Estimates for ideal, clean interfaces

cubic iron(110) on a tetragonal XeIF7(001) substrate
functional: estimated r2SCAN+rVV10
remark: this method failed a lab check: work of separation
work of separation per unit area: 0.95 J/m²